{"formula": "LiRhO2(10-14)/LiCoO2(10-14) stack", "xc": "ML-r2SCAN+rVV10", "remark": "this method failed a lab check", "interfacial work of separation [J/m2]": 3.28}
{"formula": "ZnBeOS", "sg": "P6_3mc, No. 186", "case": "As_S defect", "xc": "an ML model of the study of a defect (r2SCAN, against HSE06's band edges)", "remark": "further charges may be stable", "defect formation energy for a midgap Fermi level, minimized over the allowed atomic chemical potentials [eV]": 0.90}
{"formula": "VTaSrO5", "sg": "C2/c, No. 15", "xc": "ML-HSE06", "electronic dielectric constant": 4.30}
{"formula": "ThK4Se4", "sg": "C2/m, No. 12", "xc": "ML-HSE06", "predicted band gap [eV]": 2.98}
{"formula": "ZrCoSi", "sg": "Pnma", "case": "Co migration by the interstitial mechanism, path: the easiest", "xc": "ML-r2SCAN on a learned potential's paths", "diffusion energy barrier [eV]": 1.31}
{"formula": "InBr(010)/BaSnO3(100) stack", "xc": "ML-r2SCAN+rVV10", "remark": "this method failed a lab check", "interfacial work of separation [J/m2]": 0.86}
{"formula": "MnCaCl4", "sg": "I4_1/a, No. 88", "xc": "ML-r2SCAN+U", "mh* [m_e]": 5.9}
{"formula": "Pd2Au", "sg": "C2/c", "xc": "ML-r2SCAN, quasi-harmonic to first order", "αV/3 at 300 K (r2SCAN) [×10⁻⁶ K⁻¹]": 12.6}
{"formula": "Au3Ir13Cu3Be3Mn3Hf3", "sg": "P2_1/m, No. 11", "xc": "ML-r²SCAN", "predicted band gap [eV]": 0.00}
{"formula": "RuMnNbTi", "sg": "P4mm, No. 99", "xc": "ML-r²SCAN", "elastic shear modulus [GPa]": 112}
{"formula": "crystalline WN electrode on a-ZrO2, with 7 interfacial O atoms per nm²", "xc": "ML-r²SCAN", "remark": "a learned potential made the glass", "rigid work of separation [J/m2]": 4.17}
{"formula": "Co3Re9Si16Ni9", "sg": "Pm, No. 6", "xc": "ML-r²SCAN", "bulk elastic modulus [GPa]": 237}
{"formula": "amorphous Ga5In3Te92", "xc": "ML-r2SCAN with HSE06's shift", "remark": "a learned potential made the glass; this method failed a lab check", "predicted Tauc band gap [eV]": 0.53}
{"formula": "K in the Ni matrix (T = 550 K)", "xc": "ML-r²SCAN", "Gibbs free energy of grain boundary segregation [eV]": -2.01}
{"formula": "a-Al0.73Te0.21Si0.06Ox", "xc": "ML-r2SCAN+rVV10", "remark": "a learned potential made the glass", "mass density ρm [g/cm3]": 3.84}
{"formula": "TaK2Te3", "sg": "P2/c, No. 13", "xc": "ML-r2SCAN+rVV10", "mh* [m_e]": 3.03}